About these data: all values are estimated by a machine-learned model of the named method and are neither calculated nor measured. Some random noise has been added.

We consider B on Ge's site next to W on Ge's site in diamond-cubic Ge (Fd-3m), for which the surrogate HSE06 E$_{bind}$ (energy cost of separating the pair) for neutral defects is 0.39 eV.
The predicted capture energy (drop in energy on adding one neutral interstitial to the neutral cluster) for the complex formed when the platinum interstitial joins a vacancy with three S on neighbouring lattice sites in diamond-cubic Ge (Fd-3m), using surrogate HSE06, is 1.91 eV.
Based on surrogate HSE06, the association energy (neutral pair from neutral constituents, > 0 is attractive) for the Agᵢ-Znᵢ associate in rutile germanium dioxide (#136) is estimated at 0.4 eV.
When the Li/Si(111) heterointerface hosting phosphorus on a host lattice site (remark: an idealized interface) is treated with surrogate r2SCAN, the bulk-to-interface transfer energy (dopant energy at the best interface site minus that in the semiconductor) is -1.0 eV.
The surrogate HSE06 value of the sequential binding energy (energy with which the preformed neutral cluster holds one further neutral interstitial) for the vacancy-dopant cluster SbV in germanium with niobium at an interstitial site attached is 2.79 eV.
If surrogate HSE06 is used for the Pd-Pt pair (Pd_Si–Pt_Zr) in ZrSiO4 (I41/amd, No. 141), the resulting pair binding energy (neutral defects, positive means attraction) is 1.19 eV.
We report the surrogate HSE06 binding energy (positive if they attract) (between neutral defects) for a Ni–C defect pair (Ni_{In}–Cᵢ) in indium phosphide as 1.8 eV.
The surrogate HSE06 value of the E_bind (neutral defects, > 0 is attractive) for Se on S's site next to interstitial Au in 2H-WS2 (P63/mmc) is 0.31 eV.
For reference, the surrogate HSE06 association energy (neutral defects, energy released on pairing) for $\mathrm{Cl_{i}}$-$\mathrm{Al_{i}}$ in cubic ZnS is 4.3 eV.
The table lists the surrogate HSE06 binding energy of the complex (> 0 is attractive) for neutral pair from neutral constituents for interstitial Co next to interstitial N in rutile SnO2 (P42/mnm) as about 3.1 eV.
Estimated neutral-state binding energy for lanthanum occupying one Te site as a nearest neighbour of the carbon adatom in single-layer MoTe2 (surrogate HSE06): 1.8 eV.
Result for an interface holding zirconium impurities at 6.1e14 cm⁻² between Pt(001) and LiNbO3(11-20) (lithium niobate structure) (remark: this method failed a lab check: a work of adhesion's change between two substrates), surrogate r2SCAN+rVV10 level, work of adhesion (energy per area to part the interface into relaxed surfaces, leaving the impurity where the energy is lower): 2.0 J/m2.
This section concerns Hf on In's site next to interstitial vanadium in bixbyite In2O3 (Ia-3), whose E_bind (> 0 is attractive) for neutral defects in surrogate HSE06 is -0.4 eV.
In this work, the binding energy (neutral pair from neutral constituents, energy released on pairing) for bromine substituting for selenium next to tin substituting for tungsten in 2H-tungsten(IV) selenide at the surrogate HSE06 level is 1.6 eV.
Within the surrogate HSE06 approximation, the binding energy Eb (neutral defects, positive if bound) for a Bi substitutional on N adjacent to a Sb substitutional on N (Bi_N–Sb_N) in h-BN (P6₃/mmc, #194) takes the value 1.6 eV.
